Machine-learning estimates, not calculations

Formula	Symmetry	Case	Method	Binding energy of the complex (> 0 is attractive) for (vanadium$_\text{Si}$-Mn$_\text{i}$)[1−] from vanadium$_\text{Si}$[1−] + Mn$_\text{i}$[0] [eV]
4H-SiC	P63mc	vanadium (V, which isn't a vacancy) on Si's site next to interstitial Mn	surrogate HSE	1.11